ML-r2SCAN predicts that Zr₀.₉₄Zn₀.₀₆O₁.₉₄ glass (remark: a learned potential made the glass) has a static relative permittivity ε_r of 24.
ML-r2SCAN gives AlGeOxNy glass (Al:Ge = 69:31, O:N = 95:5) (remark: a learned potential made the glass) a static relative permittivity ε_r of 9.